Estimated by a model fitted to DFT

When Pd(111) on PbF2(111) (fluorite structure) is calculated with ML-predicted r²SCAN+rVV10 (remark: this method failed a lab check: a work of adhesion's change between two substrates), the work of interfacial separation per unit area is 0.9 J m⁻².
When Rh(100)/AgYTe2(001) is calculated with ML-predicted r²SCAN+rVV10 (remark: this method failed a lab check: work of separation), the interface separation energy is 2.38 J m⁻².